These calculated values have been blurred a little, so none is exact

{"formula": "monoclinic hafnium oxide", "case": "complex of a hafnium vacancy and an oxygen vacancy", "xc": "approximate HSE06", "remark": "v_Hf(-4) may not be converged", "association energy (> 0 is attractive) for V_Hf⁴⁻ + V_O¹⁺ → (V_Hf-V_O)³⁻ [eV]": 1.96}
{"formula": "alpha-alumina", "sg": "R-3c, rhombohedral", "case": "complex of a lanthanum dopant on an aluminum site and an oxygen interstitial", "xc": "approximate HSE06", "association energy (> 0 is attractive) for La_Al¹⁺ + O_i¹⁺ → (La_Al-O_i)²⁺ [eV]": 0.32}